Values estimated by a neural network for known or invented materials (not calculations).

We ran ML-r²SCAN+rVV10 with HSE06 band edges on a film of I4/mmm NbGa3(112) on F-43m ZnS(110) (remark: this method failed a lab check) and found that its n-type Schottky barrier is 1.37 eV.
We ran ML-r²SCAN+rVV10 with HSE06 band edges on a film of R-3m Bi(01-15) on Pnma LaPS(101) (remark: this method failed a lab check) and found that its n-type Schottky barrier is 0.23 eV.
We ran ML-r²SCAN+rVV10 with HSE06 band edges on a film of Pm-3m NbIr3(100) on P-3m1 Er2O2Se(01-11), lattice match 3 (remark: this method failed a lab check; 4f levels left out) and found that its n-type Schottky barrier is 1.31 eV.
We ran ML-r²SCAN+rVV10 with HSE06 band edges on a film of Pnma SrNbO3(100) on P2/c Lu2WO6(101) (remark: this method failed a lab check) and found that its n-type Schottky barrier is 0.43 eV.
When a film of Fm-3m ScSb(100) on F-43m ScPdSb(100) is calculated with ML-r²SCAN+rVV10 with HSE06 band edges (remark: this method failed a lab check), the n-type Schottky barrier is 0.55 eV.
We ran ML-r²SCAN+rVV10 with HSE06 band edges on a film of Im-3m Nb(100) on Pmc2_1 AlInN2(100) [wurtzite (11-20)] (remark: this method failed a lab check) and found that its n-type Schottky barrier is 0.34 eV.
When a film of I4/mcm W2B(101) on F-43m CuI(110) is calculated with ML-r²SCAN+rVV10 with HSE06 band edges (remark: this method failed a lab check), the n-type Schottky barrier is 1.50 eV.
We ran ML-r²SCAN+rVV10 with HSE06 band edges on a film of P2_1/c MoO2(100) on Pa-3 MgTe2(100) (remark: this method failed a lab check) and found that its n-type Schottky barrier is 1.19 eV.
We ran ML-r²SCAN+rVV10 with HSE06 band edges on a film of Pa-3 CuS2(110) on P-4m2 AlInP2(112) [zincblende (110)] (remark: this method failed a lab check) and found that its n-type Schottky barrier is 1.28 eV.
We ran ML-r²SCAN+rVV10 with HSE06 band edges on a film of Pnma IrGe(001) on Pnnm RuAs2(010) (remark: this method failed a lab check) and found that its n-type Schottky barrier is 0.06 eV.
We ran ML-r²SCAN+rVV10 with HSE06 band edges on a film of P4/mmm TaRu(101) on Fm-3m LiI(100) (remark: this method failed a lab check) and found that its n-type Schottky barrier is 2.06 eV.
We ran ML-r²SCAN+rVV10 with HSE06 band edges on Pm-3m RuAl(110) on I4/mmm BaO2(001) (remark: this method failed a lab check) and found that its n-type Schottky barrier is 2.77 eV.
We ran ML-r²SCAN+rVV10 with HSE06 band edges on a film of P6/mmm LaCu2(0001) on P3_121 BaZnO2(10-10) (remark: this method failed a lab check) and found that its n-type Schottky barrier is 0.72 eV.
When a film of P-31c Ti6O(0001) on Fm-3m MnS(100) is calculated with ML-r²SCAN+rVV10 with HSE06 band edges (remark: this method failed a lab check), the n-type Schottky barrier is 0.80 eV.
We ran ML-r²SCAN+rVV10 with HSE06 band edges on Cmcm CrB(010) on P21/c La2SiO5(010) (remark: this method failed a lab check) and found that its n-type Schottky barrier is 2.19 eV.
When a film of P-62m Pd2Ge(10-10) on P6_3mc GaN(11-20) is calculated with ML-r²SCAN+rVV10 with HSE06 band edges (remark: this method failed a lab check), the n-type Schottky barrier is 1.27 eV.